crystal; theory; remark; Schottky barrier to the conduction band [eV]
Pt3Pb/Ge(111) interface; ML-r2SCAN with HSE06 band edges; this method failed a lab check; 0.71
LaCu2/AlN(0001) interface; ML-r2SCAN with HSE06 band edges; this method failed a lab check; 2.55
Ti2Pd3 on ZnS(110); ML-r2SCAN with HSE06 band edges; this method failed a lab check; 1.22
V/GaN(0001) interface; ML-r2SCAN with HSE06 band edges; this method failed a lab check; 0.45
Ti3Cu4/4H-SiC(000-1) interface; ML-r2SCAN with HSE06 band edges; this method failed a lab check; 1.13
VIr3/F-terminated diamond(111) interface; ML-r2SCAN with HSE06 band edges; this method failed a lab check; 1.02
RhPb2/BAs(110) interface; ML-r2SCAN with HSE06 band edges; this method failed a lab check; 1.46
Ta2AlC/In2AsP(001) interface; ML-r2SCAN with HSE06 band edges; this method failed a lab check; -0.18
Ca2In/AlN(0001) interface; ML-r2SCAN with HSE06 band edges; this method failed a lab check; 2.40
Cu3Se2/N-terminated diamond(001) interface; ML-r2SCAN with HSE06 band edges; this method failed a lab check; 3.28
Rh2Sn/Ge(111) interface; ML-r2SCAN with HSE06 band edges; this method failed a lab check; 0.68
Pt3Si on InAs(110); ML-r2SCAN with HSE06 band edges; this method failed a lab check; -0.39
VPd2/diamond(001) interface; ML-r2SCAN with HSE06 band edges; this method failed a lab check; 4.02
YB12/N-terminated diamond(001) interface; ML-r2SCAN with HSE06 band edges; this method failed a lab check; 3.16
PdIn/CdZnTe2(110) interface; ML-r2SCAN with HSE06 band edges; this method failed a lab check; 0.65
Cr3Si/CdTe(110) interface; ML-r2SCAN with HSE06 band edges; this method failed a lab check; 0.04